Estimates for ideal, clean interfaces

compound & functional & remark & result \\
\hline
Ag(001)–AlPO4(10−12) (berlinite structure) interface & estimated r²SCAN+rVV10 & this method failed a lab check: a work of adhesion's change between two substrates & work of interfacial separation per unit area 0.35 J/m^2 \\
tetragonal TiAl(110)/cubic CoGa(110) interface & estimated r²SCAN+rVV10 & - & interface separation energy 3.26 J/m^2 \\
hexagonal Co(10-11)/hexagonal Ru(10-10) interface & estimated r²SCAN+rVV10 & - & interface separation energy 4.73 J/m^2 \\
Tl(0001)–YF3(010) (β-YF3 structure) interface & estimated r²SCAN+rVV10 & this method failed a lab check: a work of adhesion's change between two substrates & work of interfacial separation per unit area 0.31 J/m^2 \\
Fm-3m Li3Sb(110) on Fm-3m Mg2Si(110) & estimated r²SCAN+rVV10 & - & interface separation energy 1.67 J/m^2 \\
orthorhombic BeSiN2(100)/orthorhombic SiS2(100) interface & estimated r²SCAN+rVV10 & - & interface separation energy 0.38 J/m^2 \\
AgMg(110) on InTaO4(−111) (wolframite structure) & estimated r²SCAN+rVV10 & this method failed a lab check: a work of adhesion's change between two substrates & work of interfacial separation per unit area 1.36 J/m^2 \\
tetragonal Hf2Si(101)/orthorhombic ScGe(111) interface & estimated r²SCAN+rVV10 & - & interface separation energy 3.44 J/m^2 \\
orthorhombic CuSbS2(001)/orthorhombic FeSi2(110) interface & estimated r²SCAN+rVV10 & - & interface separation energy 1.25 J/m^2 \\
Fm-3m CoSi2(111) on I4/m Nb5Se4(110) & estimated r²SCAN+rVV10 & - & interface separation energy 1.45 J/m^2 \\
tetragonal Y2BiO2(103)/A15 Nb3Au(100) interface & estimated r²SCAN+rVV10 & - & interface separation energy 2.05 J/m^2 \\
F-43m NiMnSb(110) on Fm-3m VH2(110) & estimated r²SCAN+rVV10 & - & interface separation energy 2.63 J/m^2 \\
Pnma YF3(010) on Fm-3m NaF(100) & estimated r²SCAN+rVV10 & - & interface separation energy 0.45 J/m^2 \\
orthorhombic YGe3(010)/orthorhombic Sn2S3(101) interface & estimated r²SCAN+rVV10 & this method failed a lab check: work of separation & interface separation energy 1.45 J/m^2 \\
D03-ordered Fe3Al(110)/CsCl-type YbPd(110) interface & estimated r²SCAN+rVV10 & - & interface separation energy 2.44 J/m^2 \\
tetragonal MnPd(110)/3C-Ag(111) interface & estimated r²SCAN+rVV10 & - & interface separation energy 2.48 J/m^2 \\